# A fitted model's guesses

With ML-DFT (r2SCAN), we obtain for hexagonal ZrCuZn [P-62m] a reflectivity at 450 nm of 56.3 %.